These notes report only estimates from a machine-learned model of what the named methods would give, not calculations or measurements. Some random noise has been added.

For an Ag substitutional on Ga neighboring an In vacancy in CuAu-I ordered InGaAs2 (P-4m2, alloy with ordered site occupancy), the binding energy (positive if they attract) (between neutral defects) at the ML-estimated HSE06 hybrid DFT level of theory is 0.30 eV.
Question: For the Cd_{Si}–In_{Si} pair in silicon, what is the E_b for neutral pair from neutral constituents (isolated defects minus complex) in ML-estimated HSE06 hybrid DFT? Answer: 1.0 eV.
Evaluating the total binding energy (fully separated minus clustered, neutral charge states throughout) for the BeGaV complex in α-germanium with ML-estimated HSE06 hybrid DFT gives 1.6 eV.
The value we adopt for the ML-estimated HSE06 hybrid DFT E_bind (neutral pair from neutral constituents, positive means attraction) of As on S's site next to interstitial Zn in zinc-blende ZnS (F-43m) is 3.6 eV.
The ML-estimated r2SCAN+rVV10 functional places the interfacial work of separation (both surfaces relaxed, impurity retained by the one that binds it more strongly) for Sn(100) on Li3PO4(110) (lithiophosphate structure) with 1.2e15 atoms/cm² of Cl between them (remark: this method failed a lab check: a work of adhesion's change between two substrates) at 0.5 J m-2.
